- VSe2/BiOI monolayer junction: ML-r²SCAN+rVV10 with HSE06 band edges (remark: this method failed a lab check) n-type Schottky barrier 0.38 eV
- lead dysprosium telluride (PbDy2Te4) (space group P2/m), (001) face: ML-r2SCAN meta-GGA (remark: 4f levels left out) ionization potential 4.54 eV
- Cd4Te3S (space group Pmm2), substitutional Tm on the Cd site (Tm_Cd): ML-HSE06 hybrid DFT (remark: further charges may be stable; 4f levels left out) (0/+) donor level above the valence band 1.32 eV
- crystalline MoW/a-Al2O3, interfacial oxygen 7 nm⁻²: ML-r2SCAN meta-GGA (remark: a learned potential made the glass; this method failed a lab check) effective work function of the metal on the dielectric 4.88 eV